## In0.8125Al0.1875As0.625P0.375/In0.1875Ga0.8125As on InP(001)
ML-HSE06 with spin–orbit coupling results
remark: this method failed a lab check
conduction band lineup (In0.1875Ga0.8125As measured from In0.8125Al0.1875As0.625P0.375): -0.18 eV

## junction between Ga0.4375In0.5625Sb and germanium (substrate: AlAs0.875Sb0.125(110))
ML-HSE06 with spin–orbit coupling results
remark: this method failed a lab check
conduction band lineup (Ge measured from In0.5625Ga0.4375Sb): 0.13 eV

## junction between Ge0.34375Si0.65625 and Ge0.1875Si0.8125 (substrate: Si0.75Ge0.25(001))
ML-HSE06 with spin–orbit coupling results
remark: this method failed a lab check
conduction band lineup (Si0.8125Ge0.1875 measured from Si0.65625Ge0.34375): -0.11 eV

## In0.5Ga0.5As0.0625Sb0.9375/AlAs0.25Sb0.75 on In0.375Ga0.625As(001)
ML-HSE06 with spin–orbit coupling results
remark: this method failed a lab check
conduction band lineup (AlAs0.25Sb0.75 measured from In0.5Ga0.5As0.0625Sb0.9375): 0.21 eV